Estimates for ideal, clean interfaces

When Fd-3m LaRh2(110) on R-3m RbLaSe2(10-14) is calculated with ML-estimated r²SCAN+rVV10 (remark: this method failed a lab check: work of separation), the work of separation is 1.24 J/m².
We ran ML-estimated r²SCAN+rVV10 on Y(0001) in contact with VB(101) (remark: this method has passed no lab check, and failed one on pairs that react) and found that its work of separation is 3.18 J/m².
When a film of tetragonal TiH2(112) on orthorhombic Ti3B4(001) is calculated with ML-estimated r²SCAN+rVV10, the work of separation is 3.46 J/m².
When a film of hexagonal TiB2(10-12) on rock-salt ErAs(100) is calculated with ML-estimated r²SCAN+rVV10, the work of separation is 2.07 J/m².
When AgMg(110) in contact with Si-terminated RuSi(111) is calculated with ML-estimated r²SCAN+rVV10 (remark: this method has passed no lab check, and failed one on pairs that react), the work of separation is 2.22 J/m².
We ran ML-estimated r²SCAN+rVV10 on a film of hexagonal AuSn(10-10) on tetragonal Ba2ZrO4(001) (remark: this method failed a lab check: work of separation) and found that its work of separation is 0.97 J/m².
When Ag(001) in contact with Mo-terminated Mo3Si(001) is calculated with ML-estimated r²SCAN+rVV10 (remark: this method has passed no lab check, and failed one on pairs that react), the work of separation is 2.41 J/m².
We ran ML-estimated r²SCAN+rVV10 on a film of rock-salt ThSe(100) on L12 CuAu3(110) and found that its work of separation is 2.38 J/m².
We ran ML-estimated r²SCAN+rVV10 on a film of orthorhombic ZrTe5(010) on trigonal NiTe2(0001) and found that its work of separation is 0.28 J/m².
When Pm-3m LaZn(110) on R-3m CsICl2(10-11) is calculated with ML-estimated r²SCAN+rVV10 (remark: this method failed a lab check: work of separation), the work of separation is 2.27 J/m².
When a film of hexagonal LaCu2(10-11) on rhombohedral Sr2NBr(10-14) is calculated with ML-estimated r²SCAN+rVV10 (remark: this method failed a lab check: work of separation), the work of separation is 1 J/m².
When a film of trigonal TiSe2(0001) on FeB-type ZrGe(001) is calculated with ML-estimated r²SCAN+rVV10, the work of separation is 1.01 J/m².
We ran ML-estimated r²SCAN+rVV10 on a film of orthorhombic CaAg(010) on bcc Nb(110) and found that its work of separation is 1.87 J/m².
When Pnma Ni2Si(101) on P-62m CaAgAs(10-10) is calculated with ML-estimated r²SCAN+rVV10 (remark: this method failed a lab check: work of separation), the work of separation is 2.43 J/m².
We ran ML-estimated r²SCAN+rVV10 on a film of hexagonal MoS2(0001) on orthorhombic Ta3N5(110) and found that its work of separation is 0.37 J/m².
We ran ML-estimated r²SCAN+rVV10 on a film of tetragonal V5Si3(101) on hexagonal Hf(10-10) and found that its work of separation is 4.51 J/m².
When Pnma Pt2Ge3(201) on Pnma SrIn2O4(001) is calculated with ML-estimated r²SCAN+rVV10 (remark: this method failed a lab check: work of separation), the work of separation is 1.74 J/m².
We ran ML-estimated r²SCAN+rVV10 on a film of monoclinic Sr2Ru3O10(100) on tetragonal CuInS2(103) (remark: this method failed a lab check: work of separation) and found that its work of separation is 0.74 J/m².
When a film of β-Ta2N(0001) on tetragonal FeGa3(111) is calculated with ML-estimated r²SCAN+rVV10 (remark: this method failed a lab check: work of separation), the work of separation is 4.02 J/m².
When R-3m KSmS2(0001) on I41/amd YVO4(100) is calculated with ML-estimated r²SCAN+rVV10, the work of separation is 0.32 J/m².
We ran ML-estimated r²SCAN+rVV10 on a film of L21 Co2MnAl(100) on tetragonal MgF2(110) (remark: this method failed a lab check: work of separation) and found that its work of separation is 0.86 J/m².
We ran ML-estimated r²SCAN+rVV10 on Pt(111) in contact with Sr-terminated SrVO3(001) (remark: this method has passed no lab check, and failed one on pairs that react) and found that its work of separation is 1.62 J/m².
We ran ML-estimated r²SCAN+rVV10 on R-3m Ba3Nb2O8(0001) on R-3m Al4C3(0001) and found that its work of separation is 0.43 J/m².
When a film of tetragonal Zr2Ni(211) on α-Po(100) is calculated with ML-estimated r²SCAN+rVV10, the work of separation is 2.65 J/m².